## Y5CrNi8SbRu2 [I4/mcm]
ML-r2SCAN results
colour parameter L*: 78.6

## Be$_{2}$F$_{6}$Mg [C2/c, #15]
ML-r2SCAN results
density ρ: 2.52 g/cc

## Hf2CoSi5 [P3121]
ML-r2SCAN results
Debye-averaged speed of sound: 3.99 km/s

## Ca2Zn16Ga [R3m]
ML-r2SCAN results
Debye-averaged speed of sound: 3.03 km/s

## Br$_{2}$K$_{6}$O$_{8}$RaTa$_{2}$ [P2$_{1}$/m, #11]
ML-r2SCAN shifted to the HSE06 gap results
absorption coefficient at 589 nm from direct transitions: 0.0 per μm

## BiNa$_{3}$Te$_{4}$ [Pmn2$_{1}$, #31]
ML-r2SCAN+rVV10 results
CB1–CB2 separation: 0.03 eV

## BaLaInO4 [P21/c], at 300 K
ML-r2SCAN results
κ$_{L}$: 1.88 W/mK

## Ag$_{2}$Au$_{3}$ [Pnma, #62]
ML-r2SCAN results
reflectivity for light of wavelength 450 nm: 50.6 %